# Approximate values from a learned model for real and hypothetical materials

We ran ML-RPBE on a (10-12) slab of Cu2AgSn [P63/mmc, hexagonal] and found that its CO adsorption energy (RPBE) is -0.4 eV.
We ran ML-r²SCAN on a (103) slab of Zr2TiN [Immm, orthorhombic] and found that its E_ads(H) from r2SCAN is -1.1 eV.
When a (010) slab of Ba2LaGaSe5 [Cmc21, orthorhombic] is calculated with ML-r²SCAN, the E_ads(H) from r2SCAN is 0.9 eV.
When the (111) surface of NiSn [C2/m] is calculated with ML-r²SCAN, the E_ads(O) from r2SCAN is 0.5 eV.
We ran an ML model of the study of adsorption in HSE06+D4 (starting from r2SCAN's structures) on a (010) slab of BiTaO4 [Pnna, orthorhombic] and found that its HSE06-D4 adsorption energy of NH3 is -0.8 eV.
We ran ML-r²SCAN on the (22-1) surface of AgMg2InS4 [Cm] and found that its E_ads(H) from r2SCAN is 0.6 eV.
When a (001) slab of ZrAl14V7Fe3Rh7 [P4/mmm, tetragonal] is calculated with ML-BEEF-vdW, on RPBE's structures, the H adsorption energy (BEEF-vdW) is -0.5 eV.
When the (110) surface of Ti2CoTa [P4/mmm] is calculated with an ML model of the study of adsorption in HSE06+D4 (starting from r2SCAN's structures), the HSE06+D4 adsorption energy of hydrogen is -1.3 eV.
When a (121) slab of Sc2In3 [P4/m, tetragonal] is calculated with an ML model of the study of adsorption in HSE06 (starting from r2SCAN's structures), the energy of adsorption of OH from the Heyd–Scuseria–Ernzerhof (HSE06) functional is -2.0 eV.
We ran ML-RPBE on a (10-14) slab of YRhGe2 [R-3m, rhombohedral] and found that its energy of oxygen adsorption with the revised Perdew–Burke–Ernzerhof (RPBE) functional is -0.8 eV.
When the (11-21) surface of RhNiAs [P-62m] is calculated with an ML model of the study of adsorption in HSE06+D4 (starting from r2SCAN's structures), the HSE06+D4 adsorption energy of fluorine is -0.4 eV.
We ran an ML model of the study of adsorption in HSE06+D4 (starting from r2SCAN's structures) on a (11-20) slab of CuTi3S6 [R-3, rhombohedral] and found that its HSE06-D4 adsorption energy of CO is -0.9 eV.
We ran ML-RPBE on a (01-12) slab of CoTi [R-3m, rhombohedral] and found that its energy of hydrogen adsorption with the revised Perdew–Burke–Ernzerhof (RPBE) functional is -0.7 eV.
We ran ML-RPBE on a (114) slab of P2AuHg [I4/mmm, tetragonal] and found that its energy of nitrogen adsorption with the revised Perdew–Burke–Ernzerhof (RPBE) functional is 0.6 eV.
When the (010) surface of CaLaTa3 [Cmcm] is calculated with ML-RPBE, the energy of nitrogen adsorption with the revised Perdew–Burke–Ernzerhof (RPBE) functional is -1.6 eV.
We ran ML-RPBE on the (010) surface of LaPtZn3 [Cmcm] and found that its energy of oxygen adsorption with the revised Perdew–Burke–Ernzerhof (RPBE) functional is -1.3 eV.
We ran an ML model of the study of adsorption in HSE06 (starting from r2SCAN's structures) on a (001) slab of La3Mo2P2N4 [I4/mmm, tetragonal] and found that its energy of hydrogen adsorption with the Heyd–Scuseria–Ernzerhof (HSE06) functional is 0.4 eV.
When the (001) surface of ZrHfBe2 [Amm2] is calculated with an ML model of the study of adsorption in HSE06+D4 (starting from r2SCAN's structures), the HSE06-D4 adsorption energy of OH is -2.4 eV.
When a (001) slab of Y5Sn2Bi [I4/mcm, tetragonal] is calculated with an ML model of the study of adsorption in HSE06+D4 (starting from r2SCAN's structures), the HSE06+D4 adsorption energy of hydrogen is -1.0 eV.
When a (110) slab of Bi5Se4 [I4/m, tetragonal] is calculated with an ML model of the study of adsorption in HSE06 (starting from r2SCAN's structures), the energy of adsorption of CO from the Heyd–Scuseria–Ernzerhof (HSE06) functional is -0.1 eV.
When a (100) slab of CrFe7Ir24 [I4/mmm, tetragonal] is calculated with an ML model of the study of adsorption in HSE06+D4 (starting from r2SCAN+rVV10's structures), the HSE06+D4 adsorption energy of carbon is 1.2 eV.
When a (113) slab of PdPtZn6 [Fmmm, orthorhombic] is calculated with ML-RPBE, the energy of oxygen adsorption with the revised Perdew–Burke–Ernzerhof (RPBE) functional is 0.4 eV.
We ran an ML model of the study of adsorption in HSE06 (starting from r2SCAN+rVV10's structures) on a (010) slab of NbAl [Cmmm, orthorhombic] and found that its energy of hydrogen adsorption with the Heyd–Scuseria–Ernzerhof (HSE06) functional is -0.3 eV.
When a (0001) slab of Mg4V8Pd3I [P-3, trigonal] is calculated with ML-r²SCAN, the HCOO adsorption energy (r2SCAN) is -1.9 eV.
We ran ML-r²SCAN on a (201) slab of Ta2NiSi2 [P4/mbm, tetragonal] and found that its E_ads(H) from r2SCAN is -0.9 eV.
We ran ML-RPBE on a (0001) slab of Nb4VMo [P-3m1, trigonal] and found that its energy of hydrogen adsorption with the revised Perdew–Burke–Ernzerhof (RPBE) functional is -0.7 eV.
We ran an ML model of the study of adsorption in HSE06 (starting from r2SCAN's structures) on a (011) slab of BaMo2F8 [Immm, orthorhombic] and found that its energy of hydrogen adsorption with the Heyd–Scuseria–Ernzerhof (HSE06) functional is 0.5 eV.
We ran an ML model of the study of adsorption in HSE06+D4 (starting from r2SCAN's structures) on the (111) surface of NbH2 [Fm-3m] and found that its HSE06-D4 adsorption energy of CO is -1.5 eV.
When the (112) surface of Ga2N [I41/amd] is calculated with ML-RPBE, the energy of carbon adsorption with the revised Perdew–Burke–Ernzerhof (RPBE) functional is 3.2 eV.
We ran ML-RPBE on a (0001) slab of Sr2BeZn3P4 [P-3m1, trigonal] and found that its OH adsorption energy (RPBE) is 0.1 eV.
We ran ML-RPBE on the (10-10) surface of Re7ZrB16 [P-6m2] and found that its energy of hydrogen adsorption with the revised Perdew–Burke–Ernzerhof (RPBE) functional is -0.9 eV.
We ran ML-r²SCAN on a (001) slab of Ca6Pd5Zn [P2/m, monoclinic] and found that its E_ads(O) from r2SCAN is -1.7 eV.